Surrogate-model predictions

Compound	Symmetry	Case	Theory	Result
diamond-cubic Ge	Fd-3m	Zn on Ge's site next to interstitial Cr	surrogate HSE06	pairing energy (> 0 is attractive) for (Zn<sub>Ge</sub>–Cr<sub>i</sub>)′ formed from Zn<sub>Ge</sub>′′ + Cr<sub>i</sub><sup>•</sup> 0.87 eV
wurtzite beryllia	P6<sub>3</sub>mc, no. 186	Mo<sub>Be</sub>–Co<sub>i</sub> center	surrogate HSE06	pairing energy (> 0 is attractive) for E<sub>F</sub> at midgap 0.41 eV
α-quartz silicon dioxide	-	Ag<sub>Si</sub>–Be<sub>i</sub> center	estimated HSE06	pairing energy (> 0 is attractive) for (Ag<sub>Si</sub>–Be<sub>i</sub>)′ formed from Ag<sub>Si</sub>′′′ + Be<sub>i</sub><sup>••</sup> 4.66 eV
hexagonal lanthanum(III) oxide	-	I<sub>O</sub>–In<sub>La</sub> center	ML-HSE06	pairing energy (> 0 is attractive) for (I<sub>O</sub>–In<sub>La</sub>)<sup>•</sup> formed from I<sub>O</sub><sup>•</sup> + In<sub>La</sub><sup>×</sup> 1.1 eV